At the ML-DFT (r2SCAN) level, the (210) surface of Cr2W3Si in P4332 shows a work function of 4.43 eV.
According to ML-r²SCAN with HSE06 band edges, the BP(001)–Pt₂Te₃ interface (remark: this method failed a lab check) has an electron barrier of 1.20 eV.
At the ML-r²SCAN+rVV10 with HSE06 band edges level, a missing vanadium atom in triclinic F₉Ge₂HOSn₂V in No. 2 (remark: further charges may be stable) shows a transition level above valence band (+1/0) of 0.63 eV.
At the ML-DFT (r2SCAN) level, a-Se₈₁Sn₁₉ (remark: a learned potential made the glass) shows a static dielectric constant of 11.0.